Values estimated by a neural network for real and hypothetical materials

Formula, Method, Estimated second layer's gap [eV]
GaAs₀.₇₅P₀.₂₅/Al₀.₂₅Ga₀.₇₅As₀.₅P₀.₅ heterojunction on a (001) AlAs₀.₇₅P₀.₂₅ substrate, ML-HSE06 + SOC, 1.9
GaAs₀.₅₆₂₅P₀.₄₃₇₅/In₀.₅Ga₀.₅P heterojunction on a (110) GaAs substrate, ML-HSE06 + SOC, 2.0
In₀.₈₁₂₅Ga₀.₁₈₇₅As₀.₆₈₇₅P₀.₃₁₂₅/In₀.₅Al₀.₅As heterojunction on a (001) In₀.₇₅Al₀.₂₅As substrate, ML-HSE06 + SOC, 1.2
In₀.₁₂₅Al₀.₈₇₅Sb/Zn₀.₅Cd₀.₅S heterojunction on a (001) In₀.₀₆₂₅Al₀.₉₃₇₅As substrate, ML-HSE06 + SOC, 2.5